| Crystal | Theory | Remark | Formation energy per atom (E$_{form}$) [eV/atom] |
|---|---|---|---|
| melt-quenched amorphous Sb$_{14}$Ta$_{15}$Se$_{44}$Te$_{27}$ | ML-r2SCAN+rVV10 | a learned potential made the glass | -0.3 |
| amorphous Si90Ba10 oxynitride with 25% N | ML-r2SCAN+rVV10 | a learned potential made the glass | -2.5 |
| a-Cu$_{62}$Ti$_{25}$P$_{13}$ | ML-r²SCAN | a learned potential made the glass | -0.2 |
| amorphous La42Zn38Ga20 oxide | ML-r2SCAN+rVV10 | a learned potential made the glass | -2.6 |
| amorphous Nb34Ti31Pb20Al15 oxide | ML-r2SCAN+rVV10 | a learned potential made the glass | -2.8 |
| amorphous Si23B32N19H26 at 2.261 g/cm³ | ML-r2SCAN+rVV10 | a learned potential made the glass | -0.2 |
| a-Au$_{80}$B$_7$Ta$_{13}$ | ML-r²SCAN | a learned potential made the glass | 0.0 |
| melt-quenched amorphous Ba$_{0.73}$Ti$_{0.27}$O$_{0.508}$N$_{0.508}$ | ML-r2SCAN+rVV10 | a learned potential made the glass | -2.1 |